Compound, Symmetry, Functional, Remark, Result
RaReTcO8, P-421m, ML-r2SCAN+rVV10 shifted to the HSE06 gap, -, refractive index at long wavelengths 1.97
NiGa2, I4/mmm, ML-DFT (r2SCAN), -, states at Fermi level 0.368 per eV per atom
Mg4Zn6Co3Si12Pd5, Fmmm, ML-DFT (r2SCAN), -, elastic constant (C12) 87 GPa
GaSc3S6, Cmc21, ML-DFT (r2SCAN), -, largest shear thickness coupling k2 0.5 %
Ga4Ca3Ni, R3, ML-DFT (r2SCAN), -, volume 22.3 Å³ per atom
Al3Sc(111) on ZnO(10−10) (wurtzite structure), -, ML-r2SCAN+rVV10, this method failed a lab check, work of adhesion (at most twice the metal's surface energy) 1.85 J/m²
Ag5Ga7Cl7, Immm, ML-r2SCAN+rVV10, -, permittivity at 633 nm (ε1) 3.4
Mo2NbSm2PO14, P-1, ML-r2SCAN+rVV10, 4f levels left out, predicted least direct gap 3.56 eV